compound, symmetry, system, functional, remark, result
Sr2Cu2Al, #166, -, ML-r2SCAN+rVV10, -, minimum unscreened plasma energy over polarizations 2.89 eV
Ba2SrSbO6, #148, neutral O-site vacancy (V_O), ML-r²SCAN, -, ΔM_tot per vacancy -0.185 Bohr magnetons
Sc4PtGa3, #229, -, ML-r²SCAN, -, mean phonon frequency 157 cm^-1
TiAg7Au7S15, P4mm, -, ML-r²SCAN, -, reflectance at a wavelength of 550 nm 28.9 %
La3Th4N7, R3, -, ML-r²SCAN, -, Pugh's ratio B/G 1.95
SbSiBr, #156, -, ML-r2SCAN+rVV10 shifted to the HSE06 gap, -, n_o(589 nm) 3.57
Yb2Fe4Ag2O11, #70, -, ML-r2SCAN+U, -, absorptive part of the interband relative permittivity at 1.5 eV 2.21
Be3PtPbF12, #148, O-on-F substitution (O_F), ML-r2SCAN with HSE06 band edges, further charges may be stable, (0/-1) thermodynamic transition level below the conduction band edge 2.24 eV